1. AlGaAs₂ (001) [zincblende (100)]/CZTS (001), lattice match 3: ML-r2SCAN+rVV10 (remark: this method failed a lab check) work of interfacial separation 1.74 J m-2
2. Fm-3m Cu(100) on Fm-3m TiC(100): ML-r2SCAN+rVV10 (remark: this method failed a lab check) work of interfacial separation 2.64 J m-2
3. Ti₂InN (0001)/MnTiS₃ (0001) [R3̄]: ML-r2SCAN+rVV10 (remark: this method failed a lab check) work of interfacial separation 2.98 J m-2
4. praseodymium scandate (101)/CuAl (001): ML-r2SCAN+rVV10 (remark: this method failed a lab check) work of interfacial separation 2.04 J m-2
5. AgLaOS (001)/CZTS (100): ML-r2SCAN+rVV10 (remark: this method failed a lab check) work of interfacial separation 0.79 J m-2
6. molybdenum disilicide (110)/nickel monoaluminide (110): ML-r2SCAN+rVV10 (remark: this method failed a lab check) work of interfacial separation 3.35 J m-2
7. tin (110)/NiSi₃P₄ (101): ML-r2SCAN+rVV10 (remark: this method failed a lab check) work of interfacial separation 1.34 J m-2
8. Cmcm CaPtO3(010) on I4/mmm Sr2TiO4(001): ML-r2SCAN+rVV10 (remark: this method failed a lab check) work of interfacial separation 1.79 J m-2
9. VTc (100)/SrHg (100): ML-r2SCAN+rVV10 (remark: this method failed a lab check) work of interfacial separation 2.60 J m-2
10. aluminum (110)/tellurium trioxide (0001): ML-r2SCAN+rVV10 (remark: this method failed a lab check) work of interfacial separation 6.49 J m-2
11. R-3m Ge4As2Te7(0001) on R-3m CuGaO2(01-12): ML-r2SCAN+rVV10 (remark: this method failed a lab check) work of interfacial separation 0.46 J m-2
12. dicobalt silicide (101)/lithium oxide (111): ML-r2SCAN+rVV10 (remark: this method failed a lab check) work of interfacial separation 0.87 J m-2
13. NbRu (101)/cubic copper(I) iodide (110): ML-r2SCAN+rVV10 (remark: this method failed a lab check) work of interfacial separation 1.66 J m-2
14. arsenic telluride (001)/calcium zirconate (010): ML-r2SCAN+rVV10 (remark: this method failed a lab check) work of interfacial separation 0.54 J m-2
15. zinc tungstate (110)/CoInSe₂ (110) [I4̄2d]: ML-r2SCAN+rVV10 (remark: this method failed a lab check) work of interfacial separation 0.57 J m-2
16. cobalt disilicide (111)/zinc orthostannate (100) [spinel (110)]: ML-r2SCAN+rVV10 (remark: this method failed a lab check) work of interfacial separation 2.25 J m-2